Estimated by a model fitted to DFT

{"compound": "ZrO2", "space_group": "P42/nmc", "system": "N interstitial in the -1 charge state, tetragonal", "method": "ML-predicted HSE06", "long-range migration barrier [eV]": 1.23}
{"compound": "SiC", "space_group": "P63mc", "system": "migration of interstitial N, 4H, charge -2", "method": "ML-predicted HSE06", "long-range migration barrier [eV]": 2.33}